## tin molybdenum oxide (SnMoO₅) (P2₁/c, No. 14)
ML-r2SCAN, quasi-harmonic to first order results
average linear CTE at 300 K (r2SCAN): 6 ppm/°C

## MnGeAsSe (R3m, No. 160)
ML-r2SCAN results
average linear thermal expansion coefficient at 300 K: 8 ppm/°C

## MgSnMoO6 (P42nm)
ML-r2SCAN results
average linear thermal expansion coefficient at 300 K: 6 ppm/°C

## platinum boride (Pt₁₆B₃) (C2/c, No. 15)
ML-r2SCAN, quasi-harmonic to first order results
average linear CTE at 300 K (r2SCAN): 9 ppm/°C

## MgScP (P4/nmm)
ML-r2SCAN, quasi-harmonic to first order results
average linear CTE at 300 K (r2SCAN): 14 ppm/°C

## BiPd2P2 (I4/mmm)
ML-r2SCAN results
average linear thermal expansion coefficient at 300 K: 14 ppm/°C

## Nd₄Mg₂Zr₃Mo₆O₃₂ (P1̄, No. 2)
ML-r2SCAN results
average linear thermal expansion coefficient at 300 K: 7 ppm/°C

## Zr-Sn compound Zr₂Sn (I4/mcm, No. 140)
ML-r2SCAN+rVV10, quasi-harmonic to first order results
average linear CTE at 300 K (r2SCAN): 8 ppm/°C

## cadmium mercury arsenide (CdHg₂As₆) (P1, No. 1)
ML-r2SCAN results
average linear thermal expansion coefficient at 300 K: 12 ppm/°C

## InScO3 (Pnma)
ML-r2SCAN, quasi-harmonic to first order results
average linear CTE at 300 K (r2SCAN): 7 ppm/°C

## BaNb₂O₆ (barium metaniobate) (Pmc2₁, No. 26)
ML-r2SCAN results
average linear thermal expansion coefficient at 300 K: 9 ppm/°C

## lutetium yttrium oxide (Lu₁₁Y₅O₂₄) (P1, No. 1)
ML-r2SCAN, quasi-harmonic to first order results
average linear CTE at 300 K (r2SCAN): 6 ppm/°C

## Sr-Nb-Cu-Au compound Sr₆NbCu₆Au₂ (C2/m, No. 12)
ML-r2SCAN, quasi-harmonic to first order results
average linear CTE at 300 K (r2SCAN): 17 ppm/°C

## FeCo2Ir21 (Fm-3m)
ML-r2SCAN, quasi-harmonic to first order results
average linear CTE at 300 K (r2SCAN): 7 ppm/°C

## Sm₂SiO₅ (C2/c, No. 15)
ML-r2SCAN results
average linear thermal expansion coefficient at 300 K: 6 ppm/°C

## La-Ni-Cr compound LaNiCr₃ (R3̄c, No. 167)
ML-r2SCAN+U results
average linear thermal expansion coefficient at 300 K: 12 ppm/°C

## BScAs₂ (I4̄2d, No. 122)
ML-r2SCAN+rVV10 results
average linear thermal expansion coefficient at 300 K: 6 ppm/°C

## indium beryllium carbide (In₂BeC₂) (I4/mmm, No. 139)
ML-r2SCAN, quasi-harmonic to first order results
average linear CTE at 300 K (r2SCAN): 8 ppm/°C

## La-Ni compound La₂Ni₇ (R3̄m, No. 166)
ML-r2SCAN, quasi-harmonic to first order results
average linear CTE at 300 K (r2SCAN): 12 ppm/°C

## Zr₂Ti₁₄C₁₅N (Cmmm, No. 65)
ML-r2SCAN, quasi-harmonic to first order results
average linear CTE at 300 K (r2SCAN): 6 ppm/°C

## Zr₅BN₄ (I4/m, No. 87)
ML-r2SCAN results
average linear thermal expansion coefficient at 300 K: 7 ppm/°C

## yttrium zirconium nitride (Y₂ZrN₃) (Immm, No. 71)
ML-r2SCAN results
average linear thermal expansion coefficient at 300 K: 7 ppm/°C

## AuCrSe2 (R-3m)
ML-r2SCAN+rVV10 results
average linear thermal expansion coefficient at 300 K: 7 ppm/°C

## Nb-Ti-Ir compound NbTiIr (P3̄m1, No. 164)
ML-r2SCAN, quasi-harmonic to first order results
average linear CTE at 300 K (r2SCAN): 7 ppm/°C